crystal & space group & system & theory & heat capacity weighted anharmonic linewidth percent of frequency \\
\hline
ZrPO$_{4}$ & P2/c, No. 13 & calculated at 300 K & ML-r2SCAN+U & 1.5 \\
gadolinium disilicate & P4$_{1}$2$_{1}$2, No. 92 & calculated at 300 K & ML-r²SCAN & 1.6 \\
Ca$_{6}$TiS$_{8}$ & Fm$\bar{3}$m, No. 225 & calculated at 300 K & ML-r²SCAN & 1.4 \\
In$_{5}$P$_{3}$S$_{3}$ & Pmm2, No. 25 & calculated at 300 K & ML-r2SCAN+rVV10 & 1.1 \\
ErOI & Pmmn, No. 59 & calculated at 300 K & ML-r2SCAN+rVV10 & 2.0 \\
Fr2ZrS3 & P21/m & at 300 K & ML-r2SCAN+rVV10 & 5.3 \\
LuCaO3 & P21/c & at 300 K & ML-r2SCAN+U & 3.2 \\
Sr2Mn3PbS3O3 & Cm & at 300 K & ML-r²SCAN & 3.7 \\
CaSi$_{6}$ON$_{8}$ & Imm2, No. 44 & calculated at 300 K & ML-r²SCAN & 1.2 \\
MgCd$_{2}$ZnS$_{4}$ & I$\bar{4}$, No. 82 & calculated at 300 K & ML-r2SCAN+rVV10 & 1.3 \\
Ga$_{3}$VO$_{7}$ & R3m, No. 160 & calculated at 300 K & ML-r2SCAN+U & 3.6 \\
BaGaPaO$_{5}$ & Pnma, No. 62 & calculated at 300 K & ML-r²SCAN & 2.6 \\
SbB$_{3}$O$_{6}$ & P2$_{1}$/c, No. 14 & calculated at 300 K & ML-r²SCAN & 2.1 \\
LaAlTeO$_{6}$ & P$\bar{3}$1c, No. 163 & calculated at 300 K & ML-r²SCAN & 1.1 \\
Ga$_{2}$SiS$_{5}$ & P2$_{1}$, No. 4 & calculated at 300 K & ML-r²SCAN & 1.1 \\
Ca$_{6}$ZrTe$_{8}$ & Fm$\bar{3}$m, No. 225 & calculated at 300 K & ML-r²SCAN & 1.4 \\
Mg$_{2}$Sb$_{2}$O$_{7}$ & Fd$\bar{3}$m, No. 227 & calculated at 300 K & ML-r²SCAN & 4.7 \\
Ba$_{2}$BiCu$_{2}$GaS$_{7}$ & Ima2, No. 46 & calculated at 300 K & ML-r²SCAN & 4.1 \\
NaAlFe$_{15}$O$_{18}$ & P1, No. 1 & calculated at 300 K & ML-r2SCAN+U & 2.8 \\
Rb3Na3TlSe7O25 & P-1 & at 300 K & ML-r2SCAN+rVV10 & 6.8 \\
CaNdInO$_{4}$ & P2$_{1}$/c, No. 14 & calculated at 300 K & ML-r²SCAN & 4.2 \\
Y$_{2}$Hf$_{2}$O$_{5}$S$_{2}$ & I4/mmm, No. 139 & calculated at 300 K & ML-r²SCAN & 1.9 \\
SrCu$_{4}$TiO(PO$_{4}$)$_{4}$ & P42$_{1}$2, No. 90 & calculated at 300 K & ML-r²SCAN & 2.2 \\
YEuI$_{4}$ & C2/c, No. 15 & calculated at 300 K & ML-r2SCAN+rVV10 & 3.3 \\
Cs$_{3}$NaRe$_{2}$H$_{18}$ & P2$_{1}$3, No. 198 & calculated at 300 K & ML-r²SCAN & 6.1 \\
Li$_{6}$MoN$_{4}$ & P4$_{2}$/nmc, No. 137 & calculated at 300 K & ML-r²SCAN & 1.5 \\
Zn$_{2}$PbO$_{4}$ & P4$_{3}$22, No. 95 & calculated at 300 K & ML-r2SCAN+U & 2.6 \\
Be$_{2}$Sn$_{3}$O$_{8}$ & P6$_{3}$mc, No. 186 & calculated at 300 K & ML-r2SCAN+U & 1.1 \\
Cu(ClO$_{3}$)(OH) & Pnma, No. 62 & calculated at 300 K & ML-r2SCAN+rVV10 & 4.1 \\
Ag2PdP2S7 & Imma & at 300 K & ML-r²SCAN & 5.0 \\
Cs$_{3}$NaAg$_{2}$As$_{2}$ & Pm, No. 6 & calculated at 300 K & ML-r2SCAN+rVV10 & 4.3 \\
GaS$_{2}$ & P$\bar{1}$, No. 2 & calculated at 300 K & ML-r2SCAN+rVV10 & 1.6 \\